Calculated results with some random noise added

Within approximate DFT-HSE06, a nearest-neighbor W_Hf–S_O pair in monoclinic HfO₂ (P2₁/c, monoclinic) (remark: S_O–W_Hf(+8) may not be converged; the host may rearrange around S_O–W_Hf(+8); the host may rearrange around S_O(+6); S_O(+6) may not be converged; a level of S_O–W_Hf may be missing) is found to have a pair binding energy (S_O⁶⁺ + W_Hf²⁺ ⇌ (S_O–W_Hf)⁸⁺, positive = bound) of -1.72 eV. Within approximate DFT-r2SCAN, lithium hopping between interstitial positions in 4H-SiC (q=+1) is found to have a migration barrier within the (0 0 1) plane of 2.3 eV.